A fitted model's guesses for real and hypothetical materials (not simulated directly)

## Ir(111)/single-layer SnO contact
ML-r2SCAN+rVV10 results
unrelaxed work of separation W_sep: 2.2 J/m2